Output of a DFT surrogate for materials that may not exist (not first-principles results)

[ML-r2SCAN meta-GGA] Ca1 La1 O6 Sb1 Sr1 [Pc] (remark: without LO-TO splitting): highest zone-center phonon frequency = 681 cm⁻¹
[ML-r2SCAN meta-GGA] Pa2HfNbN2 [P63/mmc], (10-10) surface: work function = 3.2 eV
[ML-HSE06 hybrid DFT] CaF2 [Fm-3m], O on F's site (remark: further charges may be stable): transition level above valence band (+1/0) = 1.9 eV
[ML-r2SCAN meta-GGA] Mo, dilute Fe impurity: heat of solution from its element = 0.6 eV
[ML-r2SCAN+rVV10] β-UO2(OH)2: shear modulus = 24 GPa
[an ML model of a dielectric-dependent hybrid+SOC] LaAl0.25In0.75O3/KTaO3 on KTa0.5Sb0.5O3(001) (remark: this method failed a lab check): electron barrier from the first layer into the second = -1.9 eV
[ML-RPBE] Fe5 H2 Si1 [I4/mcm], (001) facet: adsorption energy of CO by RPBE = -1.5 eV
[ML-r2SCAN+rVV10] amorphous Ag50B27C13H10 at 2.463 g/cm³ (remark: a learned potential made the glass): Young's modulus = 125 GPa